* β-Ga2O3(100)/Ta2C interface: ML-r2SCAN with HSE06 band edges (remark: this method failed a lab check) n-type Schottky barrier height 0.23 eV